A machine-learned model estimated all of the following values to approximate the stated functional; they are not calculations or measurements. Some random noise has been added.

For the Eb for neutral pair from neutral constituents (energy cost of separating the pair) of H on F's site next to Ni on Ca's site in CaF2 (Fm-3m), surrogate HSE06 hybrid DFT yields 5.39 eV.
For a system consisting of In-site vanadium paired with In-site Bi in bixbyite indium oxide, the surrogate HSE06 hybrid DFT E_bind for neutral defects (positive means attraction) is about 0.3 eV.
With the surrogate HSE06 hybrid DFT functional, the binding energy of the complex for neutral pair from neutral constituents (positive = bound) for interstitial Mo next to interstitial N in ceria (CeO2) (Fm-3m) works out to 2.2 eV.
We consider Bi on Al's site next to interstitial Ta in wurtzite AlN (P63mc), for which the surrogate HSE06 hybrid DFT binding energy (positive if they attract) (between neutral defects) is 1.06 eV.
Checked the surrogate HSE06 hybrid DFT association energy (neutral pair from neutral constituents, energy cost of separating the pair) for the nitrogen interstitial neighboring the silver interstitial (N_i–Ag_i) in anatase (TiO2) and got about 2.7 eV.
The value we adopt for the surrogate HSE06 hybrid DFT E_bind (positive means attraction) for neutral defects of the copper–antimony complex (Cu_{i}–Sb_{O}) in zircon-type HfSiO4 is 4.5 eV.
For a system consisting of the La–H complex (LaZn–HTe) in zinc telluride, the surrogate HSE06 hybrid DFT E_bind (positive = bound) for neutral pair from neutral constituents is 2.3 eV.
Checked the surrogate HSE06 hybrid DFT binding energy Eb for neutral defects (energy released on pairing) for a complex of an interstitial Au atom and an interstitial Sc atom (Au_i–Sc_i) in alpha-Al2O3 and got about 3.8 eV.
We report the surrogate HSE06 hybrid DFT pair dissociation energy (energy needed to split the neutral pair into isolated neutral defects) for the nearest-neighbour configuration of substitutional B on the Mo site and the Si_Se substitutional defect in ML MoSe₂ as 2.09 eV.
For reference, the surrogate HSE06 hybrid DFT pair binding energy (neutral charge states, negative if unbound) for Zn at a site normally held by Mo and substitutional C on the S site on neighbouring sites in ML MoS₂ is about 1.6 eV.
The surrogate HSE06 hybrid DFT number for the Eb (isolated defects minus complex) for neutral defects of Ag_{Zn}-V_{Se} in zinc monoselenide is about 2.9 eV.
In this work, the binding energy (positive = bound) for neutral pair from neutral constituents for the complex formed by a nitrogen interstitial and a zirconium-for-indium substitution (N_i–Zr_In) in bixbyite In2O3 (Ia-3) at the surrogate HSE06 hybrid DFT level is 2.3 eV.
We consider As on Y's site next to interstitial C in cubic Y2O3 (Ia-3), for which the surrogate HSE06 hybrid DFT E_bind (> 0 is attractive) for neutral defects is about 4.5 eV.
In surrogate HSE06 hybrid DFT, the E_b (neutral defects, > 0 is attractive) associated with a pair made of Pd incorporated on the Ga sublattice and Na at an interstitial site in zinc blende GaP (F-43m, cubic) is about 0.9 eV.
The binding energy (energy released on pairing) for neutral pair from neutral constituents that surrogate HSE06 hybrid DFT assigns to the C-B pair (C_i–B_i) in θ-aluminum(III) oxide (C2/m) is about 5.43 eV.
The surrogate HSE06 hybrid DFT number for the binding energy (positive if they attract) (between neutral defects) of a vacancy of Zn next to Be on Zn's site in wurtzite ZnO (P63mc) is 0.49 eV.
The predicted neutral-state binding energy for a defect pair in ML MoS₂ with one Al atom in place of a host Mo atom next to a single Y atom replacing Mo, using surrogate HSE06 hybrid DFT, is 0.4 eV.
